formula; symmetry; method; ħω_p (intraband, unscreened) [eV]
ScPd4Zn6; P-6m2; ML-r²SCAN; 5.2
Ga1 Hf1 Te1; P4/nmm, No. 129; ML-r²SCAN; 4.7
Au1 Sc1 Si2; Cmcm, No. 63; ML-r²SCAN; 3.8
Ge1 In4 Rh2; R-3m, No. 166; ML-r²SCAN; 5.5
Al5 Cu5 Ti2; R-3m, No. 166; ML-r²SCAN; 3.5
Ca2 Rh3 Zr3; Immm, No. 71; ML-r²SCAN; 3.4
Ba1 Sr1; P63/mmc, No. 194; ML-r²SCAN; 1.7
MgIr6Ge5; Cmmm; ML-r²SCAN; 5.6